monoclinic C<sub>2</sub>H<sub>10</sub>Hg<sub>2</sub>F<sub>10</sub>I<sub>2</sub> in #15 by ML-HSE06 -> estimated minimum direct band gap with spin-orbit coupling 3.26 eV
monoclinic zinc tantalum oxide Zn<sub>2</sub>Ta<sub>2</sub>O<sub>7</sub> in #12 by ML-HSE06 -> estimated minimum direct band gap with spin-orbit coupling 5.37 eV
monoclinic sodium selenide Na<sub>6</sub>Se<sub>7</sub> in #11 by ML-HSE06 -> estimated minimum direct band gap with spin-orbit coupling 1.51 eV
orthorhombic rubidium zinc gold phosphide RbZnAuP<sub>2</sub> in #38 by ML-HSE06 -> estimated minimum direct band gap with spin-orbit coupling 1.10 eV
tetragonal thallium actinium molybdenum oxide TlAcMo<sub>2</sub>O<sub>8</sub> in #126 by ML-r2SCAN -> estimated minimum direct band gap with spin-orbit coupling 3.91 eV
orthorhombic sodium zirconium nitride NaZr<sub>5</sub>N<sub>7</sub> in #63 by ML-HSE06 -> estimated minimum direct band gap with spin-orbit coupling 1.55 eV
trigonal Ca<sub>2</sub>SeBr<sub>2</sub> in #164 by ML-HSE06 -> estimated minimum direct band gap with spin-orbit coupling 4.75 eV
cubic Ba-Ca-Rh-Bi compound BaCaRhBi in #216 by ML-r2SCAN+rVV10 -> estimated minimum direct band gap with spin-orbit coupling 0.66 eV
Rb4CeAc3S8 in R-3m by ML-r2SCAN+rVV10 -> estimated minimum direct band gap with spin-orbit coupling 1.09 eV
monoclinic Li<sub>3</sub>YHg<sub>3</sub>Bi<sub>2</sub>Br<sub>18</sub> in #7 by ML-r2SCAN+rVV10 -> estimated minimum direct band gap with spin-orbit coupling 2.45 eV
monoclinic Rb<sub>22</sub>HfSc<sub>2</sub>Te<sub>8</sub>S<sub>8</sub> in #15 by ML-HSE06 -> estimated minimum direct band gap with spin-orbit coupling 2.68 eV
orthorhombic thallium lithium lead chloride Tl<sub>2</sub>LiPbCl<sub>5</sub> in #36 by ML-r2SCAN+rVV10 -> estimated minimum direct band gap with spin-orbit coupling 2.95 eV